monoclinic AlI<sub>6</sub>Li<sub>3</sub> (No. 14) by ML-r²SCAN => linear birefringence 0.02